ML estimates for real and hypothetical materials (not simulated directly):

ML-r2SCAN with HSE06 band edges predicts that W on the Ta site in monoclinic Ra₂GaTaO₆ (space group No. 14) (optimal growth conditions for forming the defect) (remark: further charges may be stable) has a defect formation energy at mid-gap of -0.16 eV.